ordered Ga0.5In0.5N (Pmc2_1), (In_Ga + Ga_In) defect complex, charge: 0; ML-r2SCAN; antisite pair formation energy (nearby sites): -0.07 eV
Ga0.125Al0.875Sb/Al0.1875Ga0.8125As0.75Sb0.25, strained to GaSb (001); ML-HSE06 + spin-orbit coupling (remark: this method failed a lab check); conduction band step from Al0.875Ga0.125Sb to Al0.1875Ga0.8125As0.75Sb0.25: -0.92 eV
LaPdNiAs2 (Pmm2); ML-r²SCAN, quasi-harmonic to first order; average linear CTE at room temperature (r2SCAN): 13.4 ppm/K
GaSb covered by Si0.5Ta0.5O1.93N0.21; ML-r²SCAN with hybrid band edges (remark: a learned potential made the glass; this method failed a lab check); conduction-edge offset (barrier for electrons): 1.71 eV
GaAs/Al0.625In0.375As, strained to GaSb (001); ML-HSE06 + spin-orbit coupling (remark: this method failed a lab check); valence band step from In0.375Al0.625As to GaAs: 0.44 eV
Ni2Sn3Sb3Pt4 (Cmcm); ML-r2SCAN; plasma energy: 4.67 eV
WAl gate on SiO2; ML-r2SCAN (remark: a learned potential made the glass; this method failed a lab check); effective work function: 4.00 eV
Mg2ZrPd (I4/mmm), (301) surface; ML-r2SCAN; γ_surf: 1.29 J m-2
barium chromate (I4_1/a), vacant oxygen site; ML-r²SCAN with HSE06 band edges (remark: further charges may be stable); (1-/0) thermodynamic transition level above the valence band edge: 4.05 eV
LiSr3BiO6 (C2/c), (101) surface; ML-r2SCAN; ionization potential (IP): 4.51 eV
Dy2HfO5 (Fdd2); ML-G0W0 with spin-orbit coupling (remark: 4f levels left out); predicted bandgap: 6.14 eV
amorphous Si58Ti33Ba9 oxide; ML-r²SCAN with HSE06's shift (remark: a learned potential made the glass; this method failed a lab check); predicted optical band gap Eg from the Tauc plot: 4.60 eV